Estimated by a model fitted to DFT

Compound & Functional & Remark & Interface separation energy [J/m^2] \\
\hline
Pm-3m LaSn3(100)/P6/mmm VB2(10-12) & ML-predicted r2SCAN+rVV10 & - & 2.61 \\
Fm-3m Ag(100)/Fm-3m VH2(111) & ML-predicted r2SCAN+rVV10 & - & 1.64 \\
Cmcm ZrTe5(010)/R-3m Pt2Te3(0001) & ML-predicted r2SCAN+rVV10 & - & 0.26 \\
Fm-3m Co(111)/P4_2/mnm ZnF2(101) & ML-predicted r2SCAN+rVV10 & this method failed a lab check: work of separation & 0.94 \\